# Surrogate-model predictions for materials that may not exist

When the SrSn2As2(0001) (R-3m)/TeO3(11-20) (R-3c) interface, lattice match 2 is calculated with ML-r2SCAN+rVV10, the minimum distance across the interface d_min is 1.95 Å.
We ran ML-r2SCAN+rVV10 on the Ti2GaN(0001) (P63/mmc)/TaN(100) (Fm-3m) interface, lattice match 2 and found that its minimum distance across the interface d_min is 2.13 Å.